InAs/In0.375Ga0.625As0.3125Sb0.6875, pseudomorphic on InP(001)
functional: ML-HSE06 + spin-orbit coupling
remark: this method failed a lab check
ΔE_c (second layer relative to the first layer): 0.61 eV

Al0.125Ga0.875As0.8125P0.1875/Al0.4375Ga0.5625As0.8125Sb0.1875 on GaAs(001)
functional: ML-HSE06 + spin-orbit coupling
remark: this method failed a lab check
ΔE_c (second layer relative to the first layer): 0.15 eV

In0.4375Al0.5625As0.8125P0.1875/InAs, pseudomorphic on In0.5625Al0.4375As(001)
functional: ML-HSE06 + spin-orbit coupling
remark: this method failed a lab check
ΔE_c (second layer relative to the first layer): -0.85 eV

CdMgTe (Cd content 68.75%)/HgCdTe (Hg content 37.5%), pseudomorphic on CdTe(001)
functional: ML-HSE06 + spin-orbit coupling
remark: this method failed a lab check
ΔE_c (second layer relative to the first layer): -0.76 eV

Si0.03125Ge0.875Sn0.09375/Si0.25Ge0.75 on Si0.375Ge0.625(001)
functional: ML-HSE06 + spin-orbit coupling
remark: this method failed a lab check
ΔE_c (second layer relative to the first layer): 0.01 eV

AlP/InAlAs (In content 43.75%), pseudomorphic on GaSb(110)
functional: ML-HSE06 + spin-orbit coupling
remark: this method failed a lab check
ΔE_c (second layer relative to the first layer): 0.09 eV

InGaAs (In content 6.25%)/AlAsP (P content 56.25%), pseudomorphic on GaAs(001)
functional: ML-HSE06 + spin-orbit coupling
remark: this method failed a lab check
ΔE_c (second layer relative to the first layer): -0.08 eV

InAlAs (In content 87.5%)/AlAsSb (Sb content 50%), pseudomorphic on GaSb(001)
functional: ML-HSE06 + spin-orbit coupling
remark: this method failed a lab check
ΔE_c (second layer relative to the first layer): 0.90 eV

GaPSb (Sb content 62.5%)/Al0.3125Ga0.6875As0.0625P0.9375, pseudomorphic on InP(001)
functional: ML-HSE06 + spin-orbit coupling
remark: this method failed a lab check
ΔE_c (second layer relative to the first layer): -0.33 eV

CdTe/CdSe, pseudomorphic on CdTe(110)
functional: ML-HSE06 + spin-orbit coupling
remark: this method failed a lab check
ΔE_c (second layer relative to the first layer): -0.86 eV

CdS0.375Se0.625/In0.375Ga0.625Sb on In0.75Al0.25Sb(001)
functional: ML-HSE06 + spin-orbit coupling
remark: this method failed a lab check
ΔE_c (second layer relative to the first layer): 0.24 eV

SiGe (Ge content 59.375%)/Si0.5625Ge0.375Sn0.0625, pseudomorphic on Si0.5Ge0.5(001)
functional: ML-HSE06 + spin-orbit coupling
remark: this method failed a lab check
ΔE_c (second layer relative to the first layer): -0.08 eV

GaN/In0.125Al0.5Ga0.375N on Al0.1875Ga0.8125N(0001)
functional: ML-HSE06 + spin-orbit coupling
remark: this method failed a lab check
ΔE_c (second layer relative to the first layer): 0.16 eV

In0.375Ga0.625As0.8125Sb0.1875/Hg0.25Cd0.75S0.125Se0.875, pseudomorphic on Zn0.125Cd0.875Te(001)
functional: ML-HSE06 + spin-orbit coupling
remark: this method failed a lab check
ΔE_c (second layer relative to the first layer): 0.12 eV

SiGe (Ge content 81.25%)/SiGe (Ge content 50%), pseudomorphic on Si0.84375Ge0.15625(110)
functional: ML-HSE06 + spin-orbit coupling
remark: this method failed a lab check
ΔE_c (second layer relative to the first layer): -0.04 eV

InAlP (In content 50%)/CdSe, pseudomorphic on GaAs0.125Sb0.875(001)
functional: ML-HSE06 + spin-orbit coupling
remark: this method failed a lab check
ΔE_c (second layer relative to the first layer): -0.61 eV